Predictions of a model fitted to DFT for known or invented materials (not simulated directly)

[ML-r2SCAN] a-Na0.31Sr0.28K0.27Zr0.14O0.85 (remark: a learned potential made the glass): static relative permittivity εr = 12
[ML-r2SCAN] a-B0.53Hf0.47O1.735 (remark: a learned potential made the glass): static relative permittivity εr = 10
[ML-r2SCAN] a-Al0.47Ti0.29Si0.21La0.03O1.75 (remark: a learned potential made the glass): static relative permittivity εr = 11
[ML-r2SCAN] amorphous Bi64W36 oxide (remark: a learned potential made the glass): static relative permittivity εr = 21
[ML-r2SCAN] amorphous S62La28B10 oxide (remark: a learned potential made the glass): static relative permittivity εr = 9
[ML-r2SCAN] a-Ge11Te61Zr28 (remark: a learned potential made the glass): static relative permittivity εr = 22
[ML-r2SCAN] B3Ir43Y54 metallic glass (density 2.618 g/cm³) (remark: a learned potential made the glass): static relative permittivity εr = 17
[ML-r2SCAN] a-C28O10Si62 (density 2.331 g/cm³) (remark: a learned potential made the glass): static relative permittivity εr = 14